Calculated results with some random noise added

When the 1NN complex of one Sr atom in place of a host Hf atom with H at an interstitial site in monoclinic HfO2 is calculated with approximate HSE06, the complex binding energy, Sr_Hf(-2) + H_i(-1) → Sr_Hf–H_i(-3) is 0.13 eV.